Surrogate-model predictions

At the ML-predicted r²SCAN+rVV10 level, Pm-3m Ti3AlN(100) on Pnma Li3PO4(101) (remark: this method failed a lab check: work of separation) shows a work of separation of 0.86 J/m².
According to ML-predicted r²SCAN+rVV10, NbGe₂(0001) (P6₂22) on a TaRu(110) (P4/mmm) substrate has a work of separation of 4.23 J/m².
At the ML-predicted r²SCAN+rVV10 level, Fe(110) (Im3̄m) on a BaCO₃(101) (Pnma) substrate (remark: this method failed a lab check: work of separation) shows a work of separation of 0.66 J/m².
According to ML-predicted r²SCAN+rVV10, SiO₂(110) (I4̄2d) on a Ba₂OTe(001) (P4/nmm) substrate has a work of separation of 1.57 J/m².